ML-r2SCAN gives NaLa3GeS3 [I4132] an estimated direct gap Eg^dir of 0.36 eV.
ML-HSE06 gives RaGe2S5 [Fd-3m] an estimated direct gap Eg^dir of 3.39 eV.
ML-r2SCAN+U predicts that BAs7H8S2O14 [P21212] has an estimated direct gap Eg^dir of 4.12 eV.
ML-r2SCAN predicts that K3NiSe2 [P41212] has an estimated direct gap Eg^dir of 0.72 eV.
ML-r2SCAN gives K8Fe6Se13 [R-3m] an estimated direct gap Eg^dir of 1.06 eV.
ML-HSE06 predicts that CeVSmO6 [P42nm] (remark: 4f levels left out) has an estimated direct gap Eg^dir of 3.21 eV.
ML-HSE06 predicts that Na2RaSiSe2S2 [Pc] has an estimated direct gap Eg^dir of 3.63 eV.
ML-r2SCAN+rVV10 predicts that Gd2SiCl2 [P-3m1] has an estimated direct gap Eg^dir of 0.39 eV.
ML-HSE06 predicts that SrAg2O2 [I41/amd] has an estimated direct gap Eg^dir of 3.03 eV.
ML-HSE06 predicts that AgInSnS4 [Imma] has an estimated direct gap Eg^dir of 1.46 eV.
ML-r2SCAN predicts that Rb2PbSi [I-42d] has an estimated direct gap Eg^dir of 1.22 eV.
ML-r2SCAN+rVV10 predicts that C17H9FO3 [P-1] has an estimated direct gap Eg^dir of 2.43 eV.
ML-r2SCAN+rVV10 gives Rb5Tl4CuBr2Cl9 [C2/c] an estimated direct gap Eg^dir of 0.74 eV.
ML-r2SCAN+rVV10 predicts that CsNbH2Br8 [P-1] has an estimated direct gap Eg^dir of 1.81 eV.
ML-HSE06 predicts that C13H10Cl2N2PtS [P-1] has an estimated direct gap Eg^dir of 2.48 eV.
ML-r2SCAN+rVV10 predicts that C14H10CdN12S2 [C2/c] has an estimated direct gap Eg^dir of 3.02 eV.
ML-r2SCAN+rVV10 predicts that RbRu(NH3)6(BrO4)2Br2 [R-3] has an estimated direct gap Eg^dir of 0.92 eV.
ML-HSE06 predicts that Rb3AsO3F2 [C2221] has an estimated direct gap Eg^dir of 5.65 eV.
ML-r2SCAN+U+rVV10 gives LiTl2VBr6 [P-1] an estimated direct gap Eg^dir of 1.36 eV.
ML-r2SCAN predicts that LuAlN2 [I-42d] has an estimated direct gap Eg^dir of 3.19 eV.
ML-r2SCAN gives KCu3Se2 [C2/m] an estimated direct gap Eg^dir of 0.50 eV.
ML-HSE06 predicts that Ba5Mg2Be4P12 [P-1] has an estimated direct gap Eg^dir of 1.12 eV.
ML-r2SCAN+rVV10 predicts that yttrium oxynitrate [P63] has an estimated direct gap Eg^dir of 3.41 eV.
ML-HSE06 gives AsB(PO4)2 [P-3m1] an estimated direct gap Eg^dir of 5.10 eV.